Output of a DFT surrogate for real and hypothetical materials (not simulated directly).

ML-r2SCAN with HSE06 band edges predicts that the YRh₅/SiGe(110) contact (remark: this method failed a lab check) has a ΦBn of 0.75 eV.
ML-r2SCAN+D4 predicts that BiGeSe2Br in P63mc has a shear modulus of elasticity of 14.4 GPa.
ML-r2SCAN, from the Fermi surface predicts that Ir6BeGa4Al in P21 has a mean intraband plasma frequency of 4.60 eV.
ML-r2SCAN+rVV10 predicts that SrSb₂Se₄ in P2₁/m has a conduction-band effective mass of 0.32 m₀.
ML-GW (G0W0 from r2SCAN) gives Rb₄In₃Ga₃Te₁₃ in P4bm a predicted band-gap energy of 2.16 eV.
ML-HSE06 predicts that MnGe₇O₁₆ in Immm (remark: without LO-TO splitting) has a highest optical phonon frequency at Γ of 875 cm^-1.
ML-r2SCAN+rVV10 gives As₀.₇₅Sr₀.₁₇Si₀.₀₈ glass (remark: a learned potential made the glass) a Young's modulus of 32.4 GPa.
ML-r2SCAN with HSE06 band edges gives C on As's site in PtSi3As2 in P1 (remark: further charges may be stable) an ε(0/-1) − Ev of 0.00 eV.
an ML model of a dielectric-dependent hybrid with spin–orbit coupling gives the BiInO₃/SrₓPb₁₋ₓZrO₃ (x = 0.5) heterojunction, strained to SrZrO₃ (001) (remark: this method failed a lab check) a valence band step from Sr₀.₅Pb₀.₅ZrO₃ to BiInO₃ of -0.04 eV.
ML-HSE06 gives S₀.₄₈Ge₀.₂Ga₀.₁₉Se₀.₁₃ glass (remark: a learned potential made the glass) a predicted E_gap (excl. tail states) of 2.70 eV.
an ML model of a dielectric-dependent hybrid with spin–orbit coupling predicts that the β-Al₀.₇₅In₀.₅Ga₀.₇₅O₃/β-(AlₓIn₁₋ₓ)₂O₃ (x = 0.75) heterojunction, strained to β-Al₀.₂₅In₀.₂₅Ga₁.₅O₃ (010) (remark: this method failed a lab check) has a conduction band step from β-Al₀.₇₅In₀.₅Ga₀.₇₅O₃ to β-Al₁.₅In₀.₅O₃ of 0.85 eV.
ML-r2SCAN predicts that Ba₆GaAg₄ in R3̄m has a ΔHf of -0.21 eV per atom.
ML-r2SCAN predicts that Ti₄CaN₂ in Cmcm has an electron-phonon resistivity at 300 K of 41.6 μΩ·cm.
ML-HSE06 gives N substituting for O in pyrochlore lutetium stannate (remark: further charges may be stable) an ε(0/-1) − Ev of 1.90 eV.
ML-r2SCAN predicts that Ba8Zr4Al3F41 in P1 has a conduction-band effective mass of 34 m₀.
ML-r2SCAN with HSE06 band edges gives HfGe2 on SiGe(001) (remark: this method failed a lab check) a ΦBn of 0.62 eV.
ML-r2SCAN with HSE06's shift predicts that amorphous As29Hf4Se67 (remark: a learned potential made the glass; this method failed a lab check) has a predicted Tauc-plot optical bandgap of 1.57 eV.
ML-r2SCAN gives silicon titanium yttrium oxynitride glass (Ti/(Si+Ti+Y) = 0.17, Y/(Si+Ti+Y) = 0.11, N/(N+O) = 0.11) (remark: a learned potential made the glass) an energy of formation (E_form) of -2.80 eV per atom.
ML-r2SCAN with HSE06's shift gives Te₀.₅₇Nb₀.₄₃ glass (remark: a learned potential made the glass; this method failed a lab check) a predicted Tauc-plot optical bandgap of 1.54 eV.
ML-r2SCAN+rVV10 predicts that Si₀.₅₇Sr₀.₃₃Ge₀.₁O₁.₆₇ glass (remark: a learned potential made the glass) has a formation energy relative to the pure elements of -2.98 eV per atom.
ML-r2SCAN predicts that ScZr₂CuAu₂Al₃ in Amm2 has a shear modulus of elasticity of 67 GPa.
ML-r2SCAN and r2SCAN+rVV10 predicts that NaPt₂Se₃ in P6₃mc has an ε∞ of 10.6.
ML-r2SCAN+U predicts that PdGa2O5 in Pnnm has a conduction-band effective mass of 1.64 m₀.
ML-r2SCAN+rVV10 gives molybdenum(VI) oxide in P2₁/m an average linear thermal expansivity at T = 300 K of 16.1 10⁻⁶/K.